All values below are estimates from a machine-learned model of what the named method would give, not calculations or measurements. Some random noise has been added.

Property: work of separation after relaxation; system: the interface between Au (111) and BaSO<sub>4</sub> (100) containing C at a dose of 6.1e14 cm^-2 (remark: this method failed a lab check: a work of adhesion's change between two substrates); ML-estimated r2SCAN+rVV10 value: 0.6 J/m².
The ML-estimated r²SCAN functional places the interfacial work of separation for an interface holding 9.2e14 Cl atoms per square centimetre between NiAl (110) and CoSi<sub>2</sub> (111) (remark: not checked against measurements) at 0.25 J/m².
ML-estimated HSE06 predicts the complex binding energy (> 0 is attractive) for neutral defects for a copper–hydrogen defect pair (Cuᵢ–H_S) in 2H-moly disulfide to be 0.79 eV.
Based on ML-estimated HSE06, the pair binding energy (neutral defects, positive = bound) for Be on Ga's site next to Sb on Ga's site in CuAu-I ordered InGaAs2 (P-4m2, an ordered alloy) is estimated at about 1.3 eV.
The ML-estimated HSE06 number for the complex binding energy for neutral defects (isolated defects minus complex) of the complex formed by P on the C site and interstitial Co in 4H-silicon carbide (P6_3mc) is 1.3 eV.
Within ML-estimated r²SCAN, the best-site segregation energy (interface minus semiconductor interior) for the amorphous Al<sub>0.9</sub>Mg<sub>0.1</sub>O<sub>1.45</sub>/SiGe (001) heterointerface hosting substitutional P on the Si site (remark: an idealized interface; a learned potential made the glass) comes to -0.7 eV.
For the E<sub>b</sub> (positive means attraction) for neutral defects for the hydrogen–aluminum complex (H<sub>Si</sub>–Al<sub>Ge</sub>) in zinc-blende Si<sub>0.5</sub>Ge<sub>0.5</sub> (#216, an ordered alloy), the ML-estimated HSE06 value is 1.17 eV.
Method: ML-estimated r²SCAN; property: film-substrate work of separation (including relaxation, with the impurity remaining on the surface where it is more stable); structure: Ag (111) on Ta-terminated ε-TaN-structured TaN (0001) with H at a dose of 4.3e14 cm^-2 between them (remark: not checked against measurements); value: 2.0 J/m².
